# Neural-network predictions for possibly hypothetical materials (not calculations)

* InAsP (P content 37.5%)/InAs interface, strained to InP (001): ML-HSE06 with spin–orbit coupling (remark: this method failed a lab check) VBO (first layer relative to the second layer) -0.20 eV
* InGaP (In content 50%)/GaAsSb (Sb content 93.75%) interface, strained to InP (001): ML-HSE06 with spin–orbit coupling (remark: this method failed a lab check) VBO (first layer relative to the second layer) -1.04 eV
* Al0.3125Ga0.6875As/Si0.15625Ge0.84375 on Ge(110): ML-HSE06 with spin–orbit coupling (remark: this method failed a lab check) VBO (first layer relative to the second layer) -0.69 eV
* InGaAs (In content 43.75%)/Al0.3125Ga0.6875As0.5Sb0.5 interface, strained to In0.3125Ga0.6875As (001): ML-HSE06 with spin–orbit coupling (remark: this method failed a lab check) VBO (first layer relative to the second layer) -0.30 eV
* In0.9375Ga0.0625As0.1875P0.8125/In0.9375Ga0.0625As on InP(001): ML-HSE06 with spin–orbit coupling (remark: this method failed a lab check) VBO (first layer relative to the second layer) -0.46 eV
* Zn0.125Cd0.125Mg0.75S0.75Se0.25/Si0.46875Ge0.46875Sn0.0625 interface, strained to Si (110): ML-HSE06 with spin–orbit coupling (remark: this method failed a lab check) VBO (first layer relative to the second layer) -2.24 eV
* In0.1875Ga0.8125As/GaAs0.8125Sb0.1875 on InP(001): ML-HSE06 with spin–orbit coupling (remark: this method failed a lab check) VBO (first layer relative to the second layer) -0.17 eV
* Cd0.125Zn0.875O/GaN on GaN(0001): ML-HSE06 with spin–orbit coupling (remark: this method failed a lab check) VBO (first layer relative to the second layer) 0.18 eV
* Ge/Si0.46875Ge0.53125 on GaP(001): ML-HSE06 with spin–orbit coupling (remark: this method failed a lab check) VBO (first layer relative to the second layer) 0.51 eV
* InGaAs (In content 37.5%)/In0.125Al0.75Ga0.125As0.625Sb0.375 interface, strained to AlSb (001): ML-HSE06 with spin–orbit coupling (remark: this method failed a lab check) VBO (first layer relative to the second layer) 0.15 eV
* Zn0.0625Cd0.4375Mg0.5Se/CdMgTe (Cd content 87.5%) interface, strained to CdTe (001): ML-HSE06 with spin–orbit coupling (remark: this method failed a lab check) VBO (first layer relative to the second layer) -0.68 eV
* InAlP (In content 25%)/AlGaAs (Al content 43.75%) interface, strained to Ge (110): ML-HSE06 with spin–orbit coupling (remark: this method failed a lab check) VBO (first layer relative to the second layer) -0.61 eV